A fitted model's guesses for real and hypothetical materials

With ML-r2SCAN with HSE06 band edges, we obtain for P vacancy in PF3 (Pna21) (in the growth that favours it most) (remark: further charges may be stable) a defect formation energy with E_F halfway between the VBM and CBM of 1.20 eV.
Calculations on Ca2V2O7 (C2/m) with ML-r2SCAN+U yield a bulk modulus B_0 of 87 GPa.
Calculations on the junction between GaAs0.5Sb0.5 and In0.5Al0.5As0.5Sb0.5, pseudomorphic on InP(110) with ML-HSE06 with spin–orbit coupling (remark: this method failed a lab check) yield a barrier height for electrons going from GaAs0.5Sb0.5 to In0.5Al0.5As0.5Sb0.5 of 0.24 eV.
With ML-r2SCAN+rVV10, we obtain for Aem2 Bi2TeO5(100) deposited on Pnma Pt3Ge2(001), lattice match 2 (remark: this method failed a lab check) a work of separation per unit area of 0.76 J/m2.
With ML-r2SCAN+rVV10, we obtain for R-3c Ti2O3(01-12) deposited on Pnma GdGaO3(110) (remark: this method failed a lab check) a work of separation per unit area of 2.07 J/m2.
Calculations on Zn0.6875Mg0.3125Se/Hg0.25Zn0.75S on GaAs(001) with ML-HSE06 with spin–orbit coupling (remark: this method failed a lab check) yield a barrier height for holes going from Zn0.6875Mg0.3125Se to Hg0.25Zn0.75S of 0.10 eV.
Calculations on a Pd(110) contact to ML h-BN with ML-r2SCAN+rVV10 with HSE06 band edges (remark: this method failed a lab check) yield a Φ_Bn of 2.69 eV.
Calculations on O8Na4Cu3N7 (C2/c) with ML-r2SCAN+rVV10 yield an effective hole mass of 7.3 mₑ.
With ML-r²SCAN, we obtain for crystalline Ba3MoN4 deposited on Al2O3 (remark: a learned potential made the glass; this method failed a lab check) a WF_eff of 3.44 eV.
Calculations on the (011) surface of LaSn2Pt (Pnma) with ML-r²SCAN yield a work function of 3.19 eV.
Calculations on the Zr(0001)/IrO2(101) (rutile type) interface with ML-r2SCAN+rVV10 (remark: this method failed a lab check) yield an interface separation energy of 6.08 J/m2.
Calculations on La3YSb2 (#115) with ML-r2SCAN+rVV10 yield a G of 29.1 GPa.